LaAlGe2 in I4/mmm was studied in ML-r2SCAN, where its G-modulus equals 43 GPa.